Estimates, from a fitted model

# ML-estimated energy gap [eV]; ML-estimated volume per atom [Å³]
TeSe1.92O0.08: 1.25, 28.2
HgZnTe1.99Se0.01: 0.65, 30.7
magnesium cadmium arsenide (MgCd2As2): 0.64, 22.7
As2CeK2O8: 2.67, 16.20
AgGeS4Sc: 2.09, 21.1
cadmium osmium ruthenium oxide (Cd2Os1.8Ru0.2O7) (Fd-3m): 0.15, 12.01
Sm3WO7: 2.34, 13.75
NaKO: 3.37, 17.13
Na2.88Li0.12HgSbS4: 2.40, 24.1
Na2CuSb0.25S3As0.75: 2.01, 21.7
barium tantalum copper oxide (Ba3Ta2CuO9): 2.76, 13.65
Nb4Nd3O8Se3: 1.11, 15.99
BiF3Se3Sr3: 1.44, 22.8
Cu1.97Ag0.03FeSiS4: 2.12, 18.20
Si0.72Ge0.28: 1.03, 20.6
Pb2Zr4O9Cl1.98Br0.02: 3.65, 15.23